Estimates, from a fitted model

Table. ML-estimated volume per atom [Å³].
ordered Ba0.5Ca0.5Se: 30.9
Cr2Pd3Se12Si3 [Ia-3d]: 22.6
F6IrO2: 14.22
RbSb2HF12: 15.44
CaC5O2Ta3H6Cl3: 14.52
HgH6C6SN2Cl2: 13.26
monoclinic NaH2CSeCl3O4 [P2_1/c]: 16.54
Ba2Ta2O7: 14.54